## Sr2AlSbO6 in P21/m
ML-r²SCAN results
clamped-ion dielectric permittivity ε(∞): 3.76

## SrTm2ZnO5 in Pnma, orthorhombic
ML-HSE06 results
clamped-ion dielectric permittivity ε(∞): 3.80

## Li2LaInS4 in I-42m, tetragonal
ML-r²SCAN results
high-frequency dielectric constant ε_∞ (r2SCAN): 5.61

## KBF4 in P2_1/m, monoclinic
ML-HSE06 results
clamped-ion dielectric permittivity ε(∞): 1.86

## In6MoO12 in R3, rhombohedral
ML-r²SCAN results
high-frequency dielectric constant ε_∞ (r2SCAN): 5.10

## Ca2ZrO4 in Pbam
ML-r²SCAN results
clamped-ion dielectric permittivity ε(∞): 3.80

## Ag2HgGeSe2S2 in C2
ML-r²SCAN results
high-frequency dielectric constant ε_∞ (r2SCAN): 8.9

## La3BeAl2GaAg2S11 in P-1, triclinic
ML-r²SCAN results
high-frequency dielectric constant ε_∞ (r2SCAN): 6.06

## Rb2WCl6 in C2/m, monoclinic
ML-HSE06 results
clamped-ion dielectric permittivity ε(∞): 3.07

## LaNdTe2F2 in P4mm, tetragonal
ML-HSE06 results
clamped-ion dielectric permittivity ε(∞): 7.05

## Sc2MgO4 in P1, triclinic
ML-r²SCAN results
clamped-ion dielectric permittivity ε(∞): 3.91

## PbV2O7 in Pa-3, cubic
ML-r²SCAN results
high-frequency dielectric constant ε_∞ (r2SCAN): 4.03